Values estimated by a neural network for materials that may not exist (not calculations).

| compound | symmetry | case | theory | remark | result |
|---|---|---|---|---|---|
| Rb2LaYS4 | P2/m | neutral S vacancy, S-rich | ML-r²SCAN+rVV10 | - | formation energy E_f 5.21 eV |
| amorphous Ta0.6La0.4O1.63N0.18/GaN interface | - | - | ML-r²SCAN with hybrid band edges | a learned potential made the glass; this method failed a lab check | conduction band offset (barrier for electrons) 1.40 eV |
| cubic SrF2 (110) on tetragonal SrMoO4 (001) | - | - | ML-r²SCAN+rVV10 with HSE06 band edges | - | valence band lineup (SrF2 measured from SrMoO4) -1.65 eV |
| TiLa/amorphous ZrO2 | - | - | ML-r²SCAN | a learned potential made the glass; this method failed a lab check | effective work function of the metal on the dielectric 3.58 eV |
| glassy In0.56Si0.39Zn0.05O1.67 | - | - | ML-r²SCAN+rVV10 | a learned potential made the glass | ΔE_form -2.27 eV per atom |
| Co2Ga3La | Cmcm | - | ML-r²SCAN | - | shear modulus 50 GPa |
| BN (boron nitride) | F-43m | silicon-for-boron substitution, defect formation energy minimized over growth conditions | ML-r²SCAN with HSE06 band edges | further charges may be stable | defect formation energy E^f for a mid-gap Fermi level 2.80 eV |
| CaMgSi2O6 | C2/c | Si vacancy | ML-HSE06 | further charges may be stable | (0/-1) defect level above the top of the valence band 2.75 eV |
| Ba3CeO6Sb2 | P-3m1 | - | ML-HSE06 | - | estimated energy gap 0.00 eV |
| P21/c La2SiO5(100) on Ia-3 Lu2O3(100) | - | - | ML-r²SCAN+rVV10 with HSE06 band edges | - | valence band lineup (La2SiO5 measured from Lu2O3) -0.22 eV |
| Cd(0001) on Ta2C(01−12) (anti-CdI2 structure) | - | - | ML-r²SCAN+rVV10 | this method failed a lab check | W_sep 2.52 J m-2 |
| monolayer MoSSe (Se side down) on NbSe2 | - | - | ML-r²SCAN+rVV10 with HSE06 band edges | this method failed a lab check | electron Schottky barrier 1.73 eV |